Estimates, from a fitted model

# ML-estimated bulk modulus [GPa]; ML-estimated Debye temperature θ_D [K]; ML-estimated energy of formation [eV/atom]; ML-estimated Young's modulus [GPa]
MnNiP, 131 413 -0.60 198
SiIn2O5, 131 464 -2.4 164
Y2Pt4PbO11, 189 345 -1.6 167
Zr0.25Ti0.75, 97 329 -0.04 104
Re0.09Rh0.91B2, 272 592 -0.28 321
SnNF, 120 415 -1.1 173
Er0.03Sm0.97H3, 75 396 -0.61 113
CoCrZnAl, 134 451 -0.21 187